Surrogate-model predictions

surrogate r2SCAN+rVV10 gives Pnma PtSi(011) on Pm-3m NbRh3(100) a work of separation of 3.95 J/m².
surrogate r2SCAN+rVV10 gives Cmcm Hf3AlN(001)/Pnma CuSbS2(001) (remark: this method failed a lab check: work of separation) a work of separation of 2.93 J/m².
surrogate r2SCAN+rVV10 predicts that Pnma MoGe2(001) on F-43m ZnSe(110) (remark: this method failed a lab check: work of separation) has a work of separation of 1.03 J/m².
surrogate r2SCAN+rVV10 gives P-3m1 MgO2H2(0001)/Immm Na2PtO2(011) a work of separation of 0.89 J/m².